According to ML-DFT-r2SCAN, SrMgGa [P-4, #81] has a plasmonic quality factor −ε1/ε2 at 633 nm of 0.34. According to ML-DFT-r2SCAN, Sc6PdBi2 [P-62m] has a ρ × λ (worst axis) of 58 ×10⁻¹⁶ Ω m². According to ML-DFT-r2SCAN, V6NiIn [Pm-3, #200] has an interband ε2 at 1.5 eV of 44.4. At the ML-r²SCAN+U level, ZnGa2Se2O2 [Imma, #74] shows a hydrostatic pressure coefficient of the energy gap of 46 meV/GPa. At the ML-DFT-r2SCAN level, La2InPd2 [P4/mbm, #127] shows a minimum principal-axis bare plasma energy ħω_p,min of 3.27 eV. According to ML-r²SCAN+U, NiVO3 [Pm-3m, #221] has a square root of the mean-square Fermi velocity of 2.61 ×10⁵ m/s. According to ML-r²SCAN+rVV10, P63/mmc Mg(0001) on R-3c GaF3(0001) has a shortest nearest-neighbour distance across the interface of 1.91 Å. According to ML-DFT-r2SCAN, As2Fe [I4/mmm, #139] has a P-wave velocity VP of 5.86 km/s. According to ML-r²SCAN+rVV10 shifted to the HSE06 gap, Na2TcI6 [R-3, #148] has an estimated absorption threshold measured from the band-gap energy of 0.135 eV. At the ML-DFT-r2SCAN level, Sr4InPbN2 [Amm2, #38] shows a spectral reflectance R(λ) at 650 nm of 44.1 %. According to ML-DFT-r2SCAN, Ti4CoAu [P4/mcc, #124] has a cohesive energy Ec including the spin-orbit interaction of 4.73 eV per atom. At the ML-DFT-r2SCAN level, Sr2PtCuIn4 [P-1, #2] shows an interband ε2 at 5 eV of 4.39.